To the reader: each result here is what a machine-learned model estimates the named functional would give, not a calculation or measurement. Some random noise has been added.

The value we adopt for the estimated HSE06 capture energy (drop in energy on adding one neutral interstitial to the neutral cluster) of the Ag interstitial added to the dopant-decorated vacancy NV in Ge is 3.9 eV.
Estimated HSE06 predicts the binding energy (energy released when two neutral defects form a neutral pair) for one Cu atom in an interstitial position immediately neighbouring Zn at an interstitial site in silicon to be about 0.27 eV.
If you need the full dissociation energy (cost of separating the cluster into a vacancy and individual dopants, all neutral) for a monovacancy with three Sb and one Al substituted in its first shell in Ge (Fd-3m), estimated HSE06 gives 5.3 eV.
As for the nearest-neighbour configuration of the Sc_i defect and a vacant Si site in SiGe, the pair binding strength (energy by which the neutral pair lies below its separate neutral constituents) with estimated HSE06 comes out at 2.8 eV.
For a substitutional Re atom next to a substitutional Be atom in Ge, estimated HSE06 gives the pair binding energy (neutral charge states, negative if unbound) as 0.40 eV.
For the dopant-decorated vacancy Zn2SV in Si, the estimated HSE06 total binding energy (fully separated minus clustered, neutral charge states throughout) is 6.3 eV.
With the estimated HSE06 functional, the binding energy (energy released when two neutral defects form a neutral pair) for the nearest-neighbour pair of a single vanadium interstitial and the C interstitial in Ge works out to about 2.55 eV.
This section concerns one Ni atom in an interstitial position held at the Al4V cluster in Ge (Fd-3m), whose interstitial detachment energy (cost of moving the added interstitial far from the cluster, all species neutral) in estimated HSE06 is 2.1 eV.
When the nearest-neighbour configuration of a substitutional Sn atom and W at an interstitial site in silicon is treated with estimated HSE06, the binding energy (drop in energy from two distant neutral defects to one neutral pair) is 0.2 eV.
In estimated HSE06, the defect-pair binding energy associated with Nb on a host lattice site in the first coordination shell of Cr occupying one Ge site in germanium (remark: all defects neutral) is 2.2 eV.
